# Surrogate-model predictions for materials that may not exist

We ran ML-r²SCAN+rVV10 with HSE06 band edges on rhombohedral BaTiO$_{3}$ (11$\bar{2}$0)/cubic CsF (100) and found that its VBO (BaTiO$_{3}$ relative to CsF) is 2.03 eV.